- Ti$_{2}$PoO$_{6}$ (space group P-1), 300 K: ML-r²SCAN+U isotopically pure lattice thermal conductivity 3.0 W/(m K)
- Mg2O3 (space group R-3), at 300 K: ML-r²SCAN+rVV10 isotopically pure lattice thermal conductivity 17 W/(m K)
- CaTl2Se4 (space group I422), temperature: 300: ML-r²SCAN+rVV10 mean lattice thermal conductivity with one isotope of each element at 300 K by the Boltzmann equation in r2SCAN 0.7 W/(m K)
- K$_{2}$NaGaAs$_{2}$ (space group P-1), 300 K: ML-r²SCAN+rVV10 isotopically pure lattice thermal conductivity 1.2 W/(m K)
- CsSrPO$_{4}$ (space group P2$_{1}$/m): ML-r2SCAN mean lattice thermal conductivity with one isotope of each element at 300 K by the Boltzmann equation in r2SCAN 0.9 W/(m K)
- La$_{3}$Cr$_{4}$Hg$_{4}$BO$_{16}$ (space group P-1), 300 K: ML-r²SCAN+U isotopically pure lattice thermal conductivity 2.7 W/(m K)
- Ca$_{2}$AlSiP (space group P2$_{1}$/m), 300 K: ML-r²SCAN+rVV10 isotopically pure lattice thermal conductivity 3 W/(m K)
- NaAgCl$_{4}$ (space group C2/c): ML-r²SCAN+rVV10 mean lattice thermal conductivity with one isotope of each element at 300 K by the Boltzmann equation in r2SCAN 0.9 W/(m K)
- HgZr2O5 (space group Cmcm): ML-r2SCAN mean lattice thermal conductivity with one isotope of each element at 300 K by the Boltzmann equation in r2SCAN 3.2 W/(m K)
- Li2MgCdP2 (space group P-4m2): ML-r²SCAN+rVV10 mean lattice thermal conductivity with one isotope of each element at 300 K by the Boltzmann equation in r2SCAN 4 W/(m K)
- Sr$_{3}$P$_{2}$H$_{2}$O$_{5}$ (space group Immm), 300 K: ML-r2SCAN isotopically pure lattice thermal conductivity 2.6 W/(m K)
- Zn$_{2}$PtS$_{4}$ (space group P2$_{1}$): ML-r2SCAN mean lattice thermal conductivity with one isotope of each element at 300 K by the Boltzmann equation in r2SCAN 12 W/(m K)
- Ca3BeZnCd3Se8 (space group P-1), at 300 K: ML-r2SCAN isotopically pure lattice thermal conductivity 0.9 W/(m K)
- NiPdO$_{3}$ (space group R-3), 300 K: ML-r²SCAN+U isotopically pure lattice thermal conductivity 27 W/(m K)
- Cu2ZnGeTeS3 (space group C2), temperature: 300: ML-r2SCAN mean lattice thermal conductivity with one isotope of each element at 300 K by the Boltzmann equation in r2SCAN 7 W/(m K)
- K9Bi2B3O12 (space group C2), at 300 K: ML-r2SCAN isotopically pure lattice thermal conductivity 0.7 W/(m K)